The following values are all machine-learning estimates of the named functional's results, rather than calculations or measurements. Some random noise has been added.

Density functional theory with ML-estimated DFT-r2SCAN puts the interface segregation energy (lowest-energy interface site minus semiconductor bulk site) for the Ru_i defect placed at the BaGe6-on-Si(110) interface (remark: an idealized interface) at -1.04 eV.
Here the complex binding energy (positive = bound) for neutral defects for the nitrogen-titanium pair (N_O–Ti_Be) in wurtzite beryllium monoxide (#186) is given by ML-estimated DFT-HSE06 as about 6.8 eV.
We consider the (As$_{O}$–Li$_{i}$) defect complex in anatase TiO$_{2}$, for which the ML-estimated DFT-HSE06 binding energy of the complex (energy cost of separating the pair) for neutral pair from neutral constituents is about 1.4 eV.
For a vacancy of La next to interstitial Co in hexagonal La2O3 (P-3m1), the complex binding energy (neutral defects, positive = bound) at the ML-estimated DFT-HSE06 level of theory is 5.7 eV.
The ML-estimated DFT-HSE06 result for the binding energy of the complex (positive means attraction) for neutral defects of Cl on C's site next to interstitial Ru in C (Fd-3m) is about 3.36 eV.
